A fitted model's guesses for possibly hypothetical materials

We ran ML-r²SCAN on Ca2LaSbO6 [P2_1/c] and found that its hole density of states mass is 5.2 m_e. We ran ML-r²SCAN+rVV10 on Ba2Cu2NpS5 [C2/m] and found that its hole density of states mass is 1.72 m_e. We ran ML-r²SCAN+rVV10 on K3ScSb2Se6 [C2/m] and found that its hole density of states mass is 2.54 m_e. When Cs2Ga2Sb2Se [C2/m] is calculated with ML-r²SCAN+rVV10, the hole density of states mass is 1.17 m_e. When BaCu3O4 [Pm-3n] is calculated with ML-r²SCAN+U, the hole density of states mass is 4.2 m_e. When Ti3SBr4Cl3 [P3] is calculated with ML-r²SCAN+U+rVV10, the hole density of states mass is 7.1 m_e. We ran ML-r²SCAN+rVV10 on Rb2CeS2Cl2 [R3] and found that its hole density of states mass is 9.9 m_e. We ran ML-r²SCAN on Ca2BeH6 [P-3m1] and found that its hole density of states mass is 0.87 m_e. When Ge16H13NO2 [Pnnm] is calculated with ML-r²SCAN+rVV10, the hole density of states mass is 1.90 m_e. We ran ML-r²SCAN on H2MgPd2O6 [C2/m] and found that its hole density of states mass is 5.5 m_e. We ran ML-r²SCAN+U+rVV10 on MnFeRh2Br2Cl9 [P21/m] and found that its hole density of states mass is 6.4 m_e. When C12H18Cl2N2V2 [P-1] is calculated with ML-r²SCAN+rVV10, the hole density of states mass is 15.4 m_e.